Surrogate-model predictions

Calculations on Pmc21 ScAlN2(010) [wurtzite (10-10)] on top of Immm RbO(001) with ML-r2SCAN+rVV10 yield an ideal work of separation of 0.33 J/m^2.
With ML-r2SCAN+rVV10, we obtain for Fd-3m NdPt2(100) on top of Pm-3m SrHg(100) an ideal work of separation of 2.34 J/m^2.